# Properties predicted by machine learning for known or invented materials (not first-principles results)

We ran ML-r²SCAN on La<sub>6</sub>Ga<sub>5</sub>Si (Immm) and found that its free-carrier plasma frequency is 3.17 eV.

We ran an ML model of a learned potential on amorphous As<sub>0.18</sub>Te<sub>0.46</sub>Se<sub>0.36</sub> and found that its mass density is 5.04 g/cm^3.